{"formula": "FrZn4O3N2H4I", "sg": "C2/c", "xc": "ML-r²SCAN shifted to the HSE06 gap", "ν_d": 26.4}
{"formula": "Cs3Sm(BO3)2", "sg": "Pnma", "xc": "ML-r²SCAN shifted to the HSE06 gap", "ν_d": 50.0}
{"formula": "Na3AsS4", "sg": "P-421c", "xc": "ML-r²SCAN shifted to the HSE06 gap", "ν_d": 16.1}
{"formula": "LiV3CoNiO10", "sg": "P21/m", "xc": "ML-r²SCAN+U shifted to the HSE06 gap", "ν_d": 15.5}